# Learned estimates of DFT results for possibly hypothetical materials

Formula & Space group & Case & Theory & Remark & Result \\
\hline
orthorhombic Ru2Si(010)/cubic Xe(111) stack & - & - & ML-r2SCAN+rVV10 with HSE06 band edges & this method failed a lab check & electron barrier height 3.15 eV \\
1L-GaTe/ZrSiTe interface & - & - & ML-r2SCAN+rVV10 with HSE06 band edges & this method failed a lab check & electron barrier height 1.35 eV \\
CaTm2Al4Te4S6 & No. 2 & (121) face & ML-r2SCAN+D4 & - & specific surface energy 0.45 J m⁻² \\
amorphous SiO2–HfO2 dielectric stack incorporating a layer of Y–In–O with cation fractions of 75% Y and 25% In & - & - & ML-r²SCAN & a learned potential made the glass; this method failed a lab check; the HfO2 is largely crystalline & threshold voltage shift -0.330 V \\
Gd3Y5O12 & Ia-3d & Gd migration by the interstitial mechanism, charge: 3, path: the easiest & ML-HSE06 on a learned potential's paths & - & migration energy 1.74 eV \\
Co2Si on Si(001), with segregated Sb & - & - & ML-r2SCAN with HSE06 band edges & this method failed a lab check & electron barrier height 0.45 eV \\
MnSeS & No. 21 & - & ML-r²SCAN & - & G-modulus 17.4 GPa \\
AgY5Se8 & No. 216 & - & ML-r2SCAN+rVV10 & - & mh 1.65 m₀ \\
Si1−xGex (x = 0.71875)/Si1−xGex (x = 0.84375) heterostructure grown on Ge(110) & - & - & ML-HSE06 with spin–orbit coupling & this method failed a lab check & Ev(Si0.28125Ge0.71875) - Ev(Si0.15625Ge0.84375) -0.08 eV \\
Pd4AgAl & No. 12 & (100) face & ML-RPBE & - & DFT-RPBE CH3 adsorption energy 1.04 eV \\
V2P3O10 & No. 11 & - & ML-r²SCAN & - & bulk modulus 92 GPa \\
ScLiMgSe3 & P21/m & - & ML-r2SCAN+rVV10 & - & average electron effective mass 0.68 m₀ \\
amorphous B66Si24Y10 oxynitride with 37% N & - & - & ML-r2SCAN with HSE06's shift & a learned potential made the glass; this method failed a lab check & estimated optical band gap (Tauc) 4.99 eV \\
Ni5GeC & No. 38 & - & ML-GGA-PBEsol & - & ρ(300 K) 24.9 micro-ohm cm \\
Nb(110) on K-ended KMgF3(001) (cubic perovskite structure) & - & - & ML-r2SCAN+rVV10 with HSE06 band edges & - & electron barrier height 3.12 eV \\
HfMg7N8 & Fm-3m & at 300 K & ML-r²SCAN & - & kL (no isotope scattering) 12.3 W m⁻¹ K⁻¹ \\